At the ML-r2SCAN+rVV10 level, rhombohedral MoS₂(0001) covered by RbYS₂(0001) (remark: this method failed a lab check) shows an ideal work of separation (W_sep) of 0.27 J/m2.
At the ML-r²SCAN level, GaEr₄Ge₂ (space group Cmcm, no. 63) shows a resistivity ρ at 300 K of 118 micro-ohm cm.
At the ML-r²SCAN level, GaAu₅La (space group P4/mmm, no. 123) shows a compression modulus of 104 GPa.
According to an ML model of a learned potential, glassy Si₀.₆₃Y₀.₃₂Al₀.₀₅O₁.₂₅₃N₀.₃₇₄ has a mass per unit volume of 3.50 g/cm^3.